Approximate values: calculated results with some random noise added.

The short answer is that the approximate r²SCAN+rVV10 with HSE06 band edges conduction band offset of NiWO$_4$ with respect to MnTiO$_3$ for the NiWO$_4$(010) [P2/c]/MnTiO$_3$(0001) [R$\bar{3}$] heterointerface is about -0.86 eV.
In this work, the conduction band offset of Al$_2$O$_3$ with respect to MgSb$_2$O$_6$ for R-3c Al2O3(01-12) on P42/mnm MgSb2O6(101) at the approximate r²SCAN+rVV10 with HSE06 band edges level is about 4.2 eV.
Turning to the BaAl$_2$O$_4$(0001) [P6$_3$22]/InSe(0001) [P$\bar{6}$m2] heterointerface, the approximate r²SCAN+rVV10 with HSE06 band edges conduction band offset of BaAl$_2$O$_4$ with respect to InSe amounts to about 3.24 eV.
System: R-3m KHoS2(10-11) on I-42d AgAlS2(110) (remark: 4f levels left out); functional: approximate r²SCAN+rVV10 with HSE06 band edges; conduction band offset of KHoS$_2$ with respect to AgAlS$_2$: 0.00 eV.
